## hexagonal VB₂(101̄2) on top of cubic Cu₂O(111)
ML-r²SCAN+rVV10 results
remark: this method failed a lab check
work of separation: 3.24 J/m²

## cubic NbIr₃(110) on top of cubic Cu(111)
ML-r²SCAN+rVV10 results
remark: this method failed a lab check
work of separation: 3.93 J/m²

## tetragonal CoPt(100) on top of rhombohedral YOF(0001)
ML-r²SCAN+rVV10 results
remark: this method failed a lab check
work of separation: 0.67 J/m²

## rhombohedral ScBO₃(101̄1) on top of tetragonal MnIr(110)
ML-r²SCAN+rVV10 results
remark: this method failed a lab check
work of separation: 1.46 J/m²

## Sr₂PBr(0001) [R3̄m] on top of cubic CdF₂(110), lattice match 2
ML-r²SCAN+rVV10 results
remark: this method failed a lab check
work of separation: 0.53 J/m²

## cubic Al(100) on top of cubic TaIr₃(100), lattice match 3
ML-r²SCAN+rVV10 results
remark: this method failed a lab check
work of separation: 6.02 J/m²

## rhombohedral Bi(0001) on top of cubic Ni(110)
ML-r²SCAN+rVV10 results
remark: this method failed a lab check
work of separation: 2.38 J/m²

## hexagonal Tl(0001) on top of cubic Nb₃Pt(110)
ML-r²SCAN+rVV10 results
remark: this method failed a lab check
work of separation: 2.45 J/m²

## cubic K₂Se(110) on top of tetragonal BAsO₄(100)
ML-r²SCAN+rVV10 results
remark: this method failed a lab check
work of separation: 0.64 J/m²

## cubic AlSb(110) on top of hexagonal MoSe₂(0001), lattice match 2
ML-r²SCAN+rVV10 results
remark: this method failed a lab check
work of separation: 0.21 J/m²

## hexagonal AuSn(101̄1) on top of monoclinic Sc₂Si₂O₇(010)
ML-r²SCAN+rVV10 results
remark: this method failed a lab check
work of separation: 0.84 J/m²

## cubic Ta₃Al₂C(100) on top of cubic AlP(110)
ML-r²SCAN+rVV10 results
remark: this method failed a lab check
work of separation: 2.26 J/m²

## P63/mmc Tb(0001) on R-3m YOF(0001), fit 3
ML-r²SCAN+rVV10 results
remark: this method failed a lab check
work of separation: 0.73 J/m²

## cubic Cu₃TaSe₄(110) on top of orthorhombic Ag₂BaSnSe₄(001)
ML-r²SCAN+rVV10 results
remark: this method failed a lab check
work of separation: 0.59 J/m²

## cubic MgO(100) on top of cubic CaO(100), lattice match 2
ML-r²SCAN+rVV10 results
remark: this method failed a lab check
work of separation: 0.49 J/m²

## Fm-3m TiN(100) on Pm-3m BaSnO3(110), fit 3
ML-r²SCAN+rVV10 results
remark: this method failed a lab check
work of separation: 1.83 J/m²